# Estimates from a network trained on simulations for materials that may not exist (not simulated directly)

According to ML-r2SCAN with HSE06 band edges, H in an interstitial position (H_i) in MnAlSi (I4mm) (in the growth limit that most favours this defect) (remark: further charges may be stable) has a formation energy with Fermi level in mid gap of 1.7 eV.
At the ML-r2SCAN+U level, Ni3B7O13Cl (F-43c) shows a mean electron effective mass of 25 m_e.
According to ML-r²SCAN, Mn3Fe3Sn12Ge5 (P-4n2) has a shear modulus of 38 GPa.
According to an ML model of a dielectric-dependent hybrid + SOC, the junction between BaSnO3 and Pb0.5Ba0.5SnO3 on a (001) SrTiO3 substrate (remark: this method failed a lab check) has a hole barrier from the first layer into the second of -0.8 eV.
According to ML-r2SCAN+rVV10 with HSE06 band edges, 1L-MoSSe (Se side down)/MoSi2(110) (remark: this method failed a lab check) has an electron barrier of 0.7 eV.
According to ML-r2SCAN+rVV10, Al(001) on Sr-ended SrVO3(001) (cubic perovskite structure) (remark: this method failed a lab check) has a work of separation of 1.1 J/m².
According to ML-r²SCAN, ZrO2 with a Hf3Au metal gate (remark: a learned potential made the glass) has a unrelaxed work of separation of 4.0 J/m².
According to ML-r2SCAN with HSE06's shift, a-Si0.52La0.28P0.14K0.06O1.84 (remark: a learned potential made the glass; this method failed a lab check) has an estimated Tauc gap of 6.6 eV.
At the ML-r2SCAN+rVV10 with HSE06 band edges level, zircon-type TaBO4(100) deposited on antifluorite Be2C(111) shows a valence offset (film less substrate) of -4.3 eV.
At the ML-r²SCAN level, Cu4HfTe4 (I-42m) shows a formation energy of -0.4 eV/atom.
According to ML-r²SCAN, the (001) face of Ti3Nb2Mn (C2/m) has a work function of 3.5 eV.
At the ML-r²SCAN level, a dilute solid solution of nickel in platinum (Pt) shows a heat of solution from its element of -0.4 eV.